A fitted model's guesses for possibly hypothetical materials

| Formula | Symmetry | Case | Method | Remark | Result |
|---|---|---|---|---|---|
| amorphous silicon magnesium boron oxynitride (Si0.61Mg0.26B0.13O0.116N1.04) | - | - | ML-r²SCAN with HSE06's shift | a learned potential made the glass; this method failed a lab check | predicted optical gap E_opt from Tauc extrapolation 4.5 eV |
| largely disordered HfNi on amorphous Al2O3 | - | - | ML-DFT-r2SCAN | a learned potential made the glass; this method failed a lab check | effective work function 3.7 eV |
| fcc Au(100)/cubic NaCl(110), lattice match 3 | - | - | ML-r²SCAN+rVV10 with HSE06 band edges | this method failed a lab check | Schottky barrier Φn 3.2 eV |
| SrGeOS2 | P2_12_12_1 | migration of the strontium vacancy, ion charge: 2, path: the easiest | ML-HSE06 on a learned potential's paths | - | E_mig 0.9 eV |
| a-Zn0.43Ta0.34Hf0.23O1.74 | - | - | ML-r²SCAN+rVV10 | a learned potential made the glass | energy of formation -2.8 eV/atom |
| Bi2S6O21 | P-1 | barium-for-bismuth substitution (BaBi) | ML-DD-RSH-CAM | further charges may be stable | (+1/0) donor level above the valence band 1.6 eV |
| Sr3La(CN2)2F5 | Cm | migration of the fluorine interstitial, ion charge: -1, path: the easiest | ML-r²SCAN on a learned potential's paths | - | E_mig 0.4 eV |
| cubic TiW(100) [bcc (100)]/orthorhombic CaH2(100) | - | - | ML-r²SCAN+rVV10 with HSE06 band edges | this method failed a lab check | Schottky barrier Φn 1.0 eV |